{"compound": "tetragonal CuNi30AlO32", "space_group": "P4/mmm, No. 123", "method": "ML-r²SCAN", "r2SCAN-calculated gap in the absence of spin-orbit effects [eV]": 0.48}
{"compound": "C6H5Cl3S", "space_group": "P-1", "method": "ML-r2SCAN+rVV10", "predicted V(∂E_g^dir/∂V) [eV]": 0.79}